Estimated by a model fitted to DFT

formula, functional, remark, work of separation [J/m²]
tetragonal AgAlS2(101) on top of tetragonal Bi2O2Te(103), ML-r²SCAN+rVV10, -, 0.78
Hf(0001) on TiO2(100) (rutile structure), ML-r²SCAN+rVV10, this method failed a lab check: a work of adhesion's change between two substrates, 2.76
orthorhombic HfSi2(010) on top of fcc Cu(110), ML-r²SCAN+rVV10, -, 3.93
hexagonal Ta2GaC(0001) on top of hexagonal MgB2(10-11), ML-r²SCAN+rVV10, -, 4.27
tetragonal CoGa3(001) on top of cubic ZnSe2(110), ML-r²SCAN+rVV10, this method failed a lab check: work of separation, 1.92
monoclinic Pt3Si(11-1) on top of SiO2(101) (I-42d), ML-r²SCAN+rVV10, this method failed a lab check: work of separation, 2.29
rhombohedral PdCoO2(0001) on top of orthorhombic Hf3AlN(001), ML-r²SCAN+rVV10, -, 5.35
tetragonal YB4(001) on top of cubic MgTe2(100), ML-r²SCAN+rVV10, this method failed a lab check: work of separation, 2.21